Estimated by a model fitted to DFT

According to ML-r2SCAN+rVV10, the AlSb(111)A/hexagonal MoS2(0001) interface has a separation work of 0.27 J m-2.
According to ML-r2SCAN+rVV10, the NaHF2(01-12)/SeO2(100) interface has a separation work of 0.36 J m-2.
At the ML-r2SCAN+rVV10 level, the Na(100)/LaSe(100) interface shows a separation work of 0.47 J m-2.
According to ML-r2SCAN+rVV10, the Zn(0001)/LiO(10-12) interface (remark: this method failed a lab check: work of separation) has a separation work of 1.36 J m-2.
According to ML-r2SCAN+rVV10, the ZrH2(101)/HfSiO4(110) interface (remark: this method failed a lab check: work of separation) has a separation work of 0.93 J m-2.
According to ML-r2SCAN+rVV10, the ScAl3(100)/ZnSb2O6(100) interface (remark: this method failed a lab check: work of separation) has a separation work of 3.58 J m-2.
According to ML-r2SCAN+rVV10, the TiTc(111)/LaRh2(110) interface has a separation work of 4.18 J m-2.
At the ML-r2SCAN+rVV10 level, the PtGe(001)/InSbS3(001) interface (remark: this method failed a lab check: work of separation) shows a separation work of 0.62 J m-2.
According to ML-r2SCAN+rVV10, the rhombohedral LaAlO3(10-14)/CaMoO4(001) interface has a separation work of 1.02 J m-2.
According to ML-r2SCAN+rVV10, C2/m ZnV2O6(001) on Pmn21 Cu2CdGeS4(010) has a separation work of 0.27 J m-2.
At the ML-r2SCAN+rVV10 level, Fm-3m Co(100) on I-42d ZnSiAs2(100) (remark: this method failed a lab check: work of separation) shows a separation work of 2.34 J m-2.
At the ML-r2SCAN+rVV10 level, I4/mmm Ba2ZrS4(001) on Pm-3m ScF3(100) shows a separation work of 0.65 J m-2.
According to ML-r2SCAN+rVV10, the YSe(100)/Lu(10-10) interface has a separation work of 1.51 J m-2.
At the ML-r2SCAN+rVV10 level, the CrB4(001)/RuAl(111) interface shows a separation work of 4.41 J m-2.
At the ML-r2SCAN+rVV10 level, the Al(111)/SrMoO4(112) interface (remark: this method failed a lab check: work of separation) shows a separation work of 0.63 J m-2.
At the ML-r2SCAN+rVV10 level, the PdGe(111)/CoGa(111) interface shows a separation work of 3.48 J m-2.